About these data: all values are estimated by a machine-learned model of the named method and are neither calculated nor measured. Some random noise has been added.

With the surrogate r2SCAN functional, the dopant segregation energy (best interface site relative to the semiconductor interior, negative if the interface is preferred) for one F atom in an interstitial position at the interface of Si(001) with an overlayer of W (remark: an idealized interface) works out to about -1.27 eV.
The short answer is that the surrogate r2SCAN segregation energy per dopant atom for a single Ga atom replacing Si at the interface that Si(001) forms with Cd (remark: an idealized interface) is about -1.0 eV.
With exchange and correlation described by surrogate HSE06, the binding energy (cost of moving the two defects far apart, all species neutral) for the Mn_i defect in the first coordination shell of Nb at a site normally held by Ti in TiO2 (I41/amd) is 0.05 eV.
Density functional theory with surrogate r2SCAN+rVV10 puts the relaxed work of separation for an overlayer of Sb(0001) on rock salt-type NaCl(001) with C at an areal density of 5.6 nm^-2 at the buried interface (remark: this method failed a lab check: a work of adhesion's change between two substrates) at 0.3 J/m².
For a monovacancy with two Bi and two In substituted in its first shell in Ge (remark: all defects neutral), the total vacancy-dopant binding energy expected from surrogate HSE06 is about 5.0 eV.
The entry for the Ni_i defect where TiAl2 meets Si(001) (remark: an idealized interface) records the surrogate r2SCAN energy of segregation (dopant at the optimal interface site minus dopant in the semiconductor) as about -1.27 eV.
If surrogate HSE06 is used for the 1NN complex of the F_Ge substitutional defect with an interstitial C atom in SiGe, ordered as zinc blende (the real alloy is random), the resulting neutral binding energy (referenced to the two isolated neutral defects, positive if pairing is favoured) is about 3.4 eV.
Turning to H at an interstitial site next to an extra Pd atom between lattice sites in SiC (F-43m), the surrogate HSE06 binding energy (cost of moving the two defects far apart, all species neutral) amounts to about 2.1 eV.
As for the nearest-neighbour pair of Ba substituting for Sn and one Ge atom in place of a host Sn atom in litharge-type SnO (remark: all defects neutral), the defect-pair binding energy with surrogate HSE06 comes out at about -0.3 eV.
If surrogate HSE06 is used for the vacancy-centred CBeV cluster in Ge, the resulting total complex binding energy (summed formation energies of the neutral constituents minus that of the neutral cluster) is about 0.6 eV.
For Ag(111) on fluorite-type NiSi2(111) with Mg at 1/4 monolayer coverage trapped beneath the film (remark: this method has passed no lab check, and failed one on pairs that react), we find the surrogate r2SCAN+rVV10 separation energy per unit area (after relaxation, impurity kept on the side that minimizes the energy) to be 1.37 J/m2.
Result for Nb(110) deposited over Mn at 1 monolayer coverage on Ta-ended tungsten carbide-type TaN(0001) (remark: not checked against measurements), surrogate r2SCAN level, relaxed work of separation: about 5.04 J/m2.
Note on an interface between PdCu3 and Si(111) containing Mg at a site normally held by Si (remark: an idealized interface): bulk-to-interface segregation energy with surrogate r2SCAN is -3.0 eV.
Within the surrogate HSE06 approximation, the pair binding strength (energy by which the neutral pair lies below its separate neutral constituents) for a pair of adjacent defects in polar orthorhombic HfO2 comprising Bi substituting for Hf and an extra W atom between lattice sites takes the value 1.6 eV.
The surrogate HSE06 overall binding energy for a vacant site bordered by one Bi and two Be in substitutional positions in silicon (remark: all defects neutral) is 5.1 eV.
Property: complex binding energy (sum of the two neutral formation energies minus that of the neutral pair); system: substitutional La on the Ge site and the Al-on-Ge substitution side by side in SiGe; surrogate HSE06 value: 0.5 eV.
For reference, the surrogate r2SCAN segregation energy (negative when the best interface site is more stable than a site inside the semiconductor) for a single Cl interstitial at the interface between VGe2 and SiGe(001) (remark: an idealized interface) is about -3.81 eV.
In the case of the HfOs/Si(110) heterointerface hosting a single vanadium interstitial (remark: an idealized interface), the energy of segregation (dopant at the optimal interface site minus dopant in the semiconductor) from surrogate r2SCAN is about -2.5 eV.
